Approximate values from a learned model for real and hypothetical materials (not calculations)

RbNbTlSbO₄F₄ (P1̄, triclinic) was studied in ML-r²SCAN, where its estimated bandgap equals 3.58 eV.
Within ML-r²SCAN, AlSbO₃ (R3m, rhombohedral) (at 300 K) is found to have a κL (isotopically pure) of 13.9 W/mK.
monoclinic Ga₂O₃(100) deposited on Mg(0001) was studied in ML-r2SCAN+rVV10 (remark: this method failed a lab check), where its work of interfacial separation equals 1.10 J/m2.
Within ML-HSE06+SOC, Al0.1875Ga0.8125N/Mg0.3125Zn0.6875O on GaN(0001) (remark: this method failed a lab check) is found to have a band offset VBM(first layer) − VBM(second layer) of 0.06 eV.
A vacant aluminum site in Sm₄Al₂O₉ (P2₁/c, monoclinic) was studied in ML-r2SCAN with HSE06 band edges (remark: further charges may be stable; 4f levels left out), where its (0/-) acceptor level above the valence band equals 2.03 eV.
Within ML-HSE06, Tl3PbPu2S6 (C2/m) is found to have an estimated bandgap of 0.27 eV.
Within ML-r2SCAN+rVV10, a neutral Se vacancy in NaNdCdSe3 (Cmcm) (Se-rich) is found to have a defect formation enthalpy ΔHf of 2.61 eV.
Within ML-r2SCAN+rVV10, gallium-tellurium-sulfur glass (40 at.% Ga, 49 at.% Te and 11 at.% S) (remark: a learned potential made the glass) is found to have a material density of 5.09 g/cm^3.
Within ML-r²SCAN, MnPdZnCu (Pmmm, orthorhombic) is found to have a K0 of 137 GPa.
the single-layer ZrNCl/PdBi₂ interface was studied in ML-r2SCAN+rVV10, where its work of adhesion W_adh for rigid separation equals 0.29 J/m2.
Within ML-HSE06+SOC, the interface of In₀.₆₂₅Ga₀.₃₇₅As₀.₃₇₅P₀.₆₂₅ with Ge₀.₈₇₅Si₀.₁₂₅ (substrate: GaAs(001)) (remark: this method failed a lab check) is found to have a band offset VBM(first layer) − VBM(second layer) of -0.58 eV.
Within ML-r2SCAN with HSE06 band edges, a NbAu₂/CdZnTe₂(001) Schottky contact (remark: this method failed a lab check) is found to have a barrier height ΦBn of 0.78 eV.
Mn₃SeO₄F₄ (P2/c, monoclinic) was studied in ML-r2SCAN+rVV10, where its G-modulus equals 32.6 GPa.
Within ML-r²SCAN, the (001) face of Ca₂IrN₂ (I4/mmm, tetragonal) is found to have a specific surface energy of 0.88 J/m2.
Within ML-r2SCAN+U, ScCo4BiF18 (C2) (remark: without LO-TO splitting) is found to have a highest-frequency Γ mode without LO–TO splitting of 634 cm-1.
Within ML-r2SCAN+rVV10, Rb₂ZrAg₂GeTe₆ (Cmc2₁, orthorhombic) is found to have a K0 of 23.3 GPa.
An oxygen substitutional on sulfur in AuBeAl₂S₄ (I4̄, tetragonal) was studied in ML-HSE06 (remark: further charges may be stable), where its (0/-) acceptor level above the valence band equals 1.99 eV.
Pd(111) on TaN-ended TaN(11−21) (ε-TaN structure) was studied in ML-r2SCAN+rVV10 (remark: this method failed a lab check), where its work of separation (WoS) equals 3.58 J/m2.
A neutral vacant strontium site in Sr₂ZnN₂ (I4/mmm, tetragonal) (Sr-rich) was studied in ML-r²SCAN, where its defect formation enthalpy ΔHf equals 5.10 eV.
CrCuI₂F₂ (C2, monoclinic) was studied in ML-r2SCAN+rVV10, where its effective mass (holes) equals 1.26 mₑ.
RbNiCr₂O₈ (P3̄, trigonal) was studied in ML-r2SCAN+U+rVV10 (remark: without LO-TO splitting), where its highest-frequency Γ mode without LO–TO splitting equals 998 cm-1.
Within ML-r2SCANh, K₂Ce₂Tl₄W₂O₁₃ (P2₁/c, monoclinic) is found to have a high-frequency dielectric constant ε∞ of 4.54.
The (105) surface of FeCoPt2 (I4/mmm) was studied in ML-r²SCAN, where its WF equals 4.74 eV.
a film of TiAl(101) on MoO₂(1̄01) was studied in ML-r2SCAN+rVV10 (remark: this method failed a lab check), where its work of separation (WoS) equals 3.08 J/m2.
Within ML-r2SCAN+rVV10 with HSE06 band edges, GaS(0001) contacted by Y₂C(0001) (remark: this method failed a lab check) is found to have a barrier height ΦBn of 1.12 eV.
Within ML-r²SCAN, MgW₄ (R3̄m, rhombohedral) is found to have an estimated bandgap of 0.00 eV.
ZnRuAl₂ (P4/mmm, tetragonal) was studied in ML-PBEsol, where its formation energy from the elements equals -0.46 eV per atom.
Within ML-r2SCAN with HSE06 band edges, hydrogen in an interstitial position in CaB₄O₇ (Pmn2₁, orthorhombic) (in the growth that favours it most) (remark: further charges may be stable) is found to have a ΔHf (EF = E_VBM + Eg/2) of 2.33 eV.
Within ML-r²SCAN, TiSeS (P3̄m1, trigonal) is found to have a K0 of 28.7 GPa.
Within ML-r²SCAN, CuFeTeS (P3m1, trigonal) (remark: without LO-TO splitting) is found to have a highest-frequency Γ mode without LO–TO splitting of 325 cm-1.
Within ML-r²SCAN, a neutral vacant scandium site in ScTaN₂ (Pnma, orthorhombic) (Sc-rich) is found to have a defect formation enthalpy ΔHf of 3.89 eV.
Within ML-r²SCAN, the interface between crystalline Ru₃Ta and a-ZrO₂, interfacial oxygen 7 nm⁻² (remark: a learned potential made the glass; this method failed a lab check) is found to have an effective work function of 4.67 eV.